Machine-learning estimates, not calculations

We ran ML-estimated r2SCAN on C_P bound to a nearest-neighbour P vacancy in the 0 charge state in GaP (zinc-blende) and found that its long-range migration barrier is 2.75 eV.